Values estimated by a neural network for possibly hypothetical materials

Crystal & Symmetry & Case & Method & Remark & Result \\
\hline
amorphous Hf$_{0.5}$Al$_{0.27}$Sc$_{0.23}$O$_{1.75}$ & - & - & ML-r²SCAN+rVV10 & a learned potential made the glass & mass density ρ$_m$ 6.9 g/cc \\
cobalt monogermanide & Pnma & Ge_Co–Co_Ge double antisite, charge: 0 & ML-r2SCAN meta-GGA & - & site-exchange energy for two neighboring atoms 3.3 eV \\